ML-r²SCAN gives ZnP3 [P-1] a total (electronic + ionic) dielectric constant of 12.3. ML-r²SCANh predicts that Mg2Ge2Sb3P [C2] has a total (electronic + ionic) dielectric constant of 12.9. ML-r²SCAN and r²SCAN+rVV10 predicts that Cu2Ga2Te3Sn [C2] has a total (electronic + ionic) dielectric constant of 15.7. ML-r²SCAN and r²SCAN+rVV10 gives InO2F4 [Cm] a total (electronic + ionic) dielectric constant of 7.7. ML-r²SCAN predicts that Sn3Te2S [Cc] has a total (electronic + ionic) dielectric constant of 56.2. ML-r²SCAN predicts that PtSi2O6 [P-1] has a total (electronic + ionic) dielectric constant of 5.33. ML-r²SCAN+D4 gives Ga2In2MgO7 [P6_3mc] a total (electronic + ionic) dielectric constant of 10.3. ML-PBEsol+U gives Pr3O4Br [Cmcm] a total (electronic + ionic) dielectric constant of 13.9. ML-r²SCAN and r²SCAN+rVV10 gives In2SiSeS2 [P-1] a total (electronic + ionic) dielectric constant of 36.9. ML-r²SCANh gives Ti3AlNaO8 [Cm] a total (electronic + ionic) dielectric constant of 26.5. ML-r²SCAN gives aluminum oxide hydroxide (AlO(OH)) [P2_1/m] a total (electronic + ionic) dielectric constant of 8.1. ML-r²SCAN predicts that TiSc2TaO6 [R3] has a total (electronic + ionic) dielectric constant of 22.1.